Learned estimates of DFT results for known or invented materials

| compound | symmetry | functional | electron polaron effective mass [m0] |
|---|---|---|---|
| Tl2Cd2TeO6 | C2/m | ML-DFT (r2SCAN) | 0.6 |
| SbCuGa₂Se₄ | I4̄, tetragonal | ML-DFT (r2SCAN) | 0.25 |
| BaMg3Cu2WO8 | Aem2 | ML-r2SCAN+rVV10 and r2SCAN | 4.0 |
| Ba₄Hf₃SnO₁₂ | P1̄, triclinic | ML-DFT (r2SCAN) | 0.8 |